Estimates, from a fitted model

# ML-estimated Debye temperature θ_D [kelvins]; ML-estimated atomic volume Ω [Å³]; ML-estimated thermal conductivity [W m⁻¹ K⁻¹]
BeHg is 218 14.85 51
Na1.92Li0.08Ti2Sb2O is 210 20.4 1.74
InSb₀.₈₃P₀.₁₇ is 213 32.5 4.07
CF₃.₉₈H₀.₀₂ is 200 13.19 3.17
Mn₂.₆₆Co₅Ge₀.₀₄Si₁.₉₆ is 496 11.21 30.2
Cd₂HfS₂Se₂ is 197 24.7 1.25
MnSi4 is 734 13.41 10.6
Nb4.5792Ta0.1908Te4 is 253 21.9 3.91
Re₀.₄₃Mo₀.₅₇C is 658 10.19 40.8
GaSiTe₃ is 184 29.6 1.06
C₆CoN₆Sn₂ is 251 16.32 2.80
LaGa1.6Al0.4Ir3 is 320 17.42 13.9
Au₀.₇Ge₀.₃ (Fd3̄m) is 150 17.41 18.9
TbCu₄.₈₁Ga₇.₁₉ is 347 15.16 28.1
GaHoRh is 229 18.63 15.2
LaPt₀.₂P₁.₈ is 323 22.5 1.75
DyBi2 is 155 29.1 14.4
CePt2CO2 (I4/mmm) is 265 14.70 2.71
BaPdSn2 is 207 27.0 15.2
BaO₆TcTe is 249 15.86 1.41
Pr4Zr3Si9Ni8 is 409 16.52 14.3
Bi₂Co₂La is 205 21.7 9.9
Br2PtPb3 is 118 28.8 4.36
SiV is 651 13.20 22.4